compound & symmetry & functional & result \\
\hline
orthorhombic Y$_{2}$NiRuAl & Imm2 & ML-r²SCAN & ħω_p 3.6 eV \\
HfInSi & Cmcm & ML-r²SCAN & ħω_p 4.7 eV \\
rhombohedral Sc$_{4}$Pd$_{2}$In & R-3m & ML-r²SCAN & ħω_p 2.8 eV \\
rhombohedral MnRuSn & R-3m & ML-r²SCAN & ħω_p 3.4 eV \\
Hf3Fe2Ru & P4/mmm & ML-r²SCAN & ħω_p 3.4 eV \\
monoclinic MnRhIr & Pm & ML-r²SCAN & r2SCAN plasma frequency 3.3 eV \\
tetragonal Sr$_{12}$Al$_{2}$Cu$_{5}$S$_{6}$ & P-4m2 & ML-r²SCAN & ħω_p 1.8 eV \\
orthorhombic Te$_{4}$SrPd$_{2}$ & Ima2 & ML-r²SCAN & ħω_p 2.7 eV \\
cubic La$_{4}$AuSn$_{12}$ & Im-3m & ML-r²SCAN & ħω_p 3.6 eV \\
orthorhombic V$_{4}$GaSiSn$_{2}$ & Imm2 & ML-r²SCAN & ħω_p 1.8 eV \\
tetragonal BaGe$_{2}$Sb$_{2}$ & P4$_{2}$mc & ML-r²SCAN & ħω_p 1.3 eV \\
monoclinic La$_{4}$NC & C2/c & ML-r²SCAN & ħω_p 2.2 eV \\
cubic Ga$_{2}$Co$_{3}$Sb$_{4}$Ru$_{3}$ & Fm-3m & ML-r²SCAN, from the Fermi surface & mean intraband plasma frequency 3.1 eV \\
hexagonal Ti$_{3}$MgB & P6$_{3}$/mmc & ML-r²SCAN & ħω_p 2.5 eV \\
tetragonal Ta$_{2}$HfB$_{2}$ & P4/mbm & ML-r²SCAN & ħω_p 4.9 eV \\
hexagonal Ca$_{5}$U$_{3}$O$_{12}$ & P-62m & ML-r²SCAN & ħω_p 0.5 eV \\
In5Ga & Cmmm & ML-r²SCAN & ħω_p 9.1 eV \\
BaNi4Ag2Pt8 & R-3m & ML-r²SCAN & ħω_p 3.8 eV \\
tetragonal Ca$_{2}$AgAu$_{3}$Sc$_{4}$ & P-4m2 & ML-r²SCAN & ħω_p 2.8 eV \\
rhombohedral Hf$_{2}$NbFe$_{8}$Al & R3m & ML-r²SCAN & ħω_p 2.7 eV \\
monoclinic TlGe$_{7}$Te$_{11}$ & C2 & ML-r²SCAN+rVV10 & ħω_p 1.6 eV \\
tetragonal Zr$_{2}$TiZnC & P4/mmm & ML-r²SCAN & ħω_p 2.8 eV \\
CaRh2As2 & R3m & ML-r²SCAN & ħω_p 3.9 eV \\
orthorhombic Zr$_{6}$TaBi$_{3}$C$_{2}$ & Pbcm & ML-r²SCAN & ħω_p 2.5 eV \\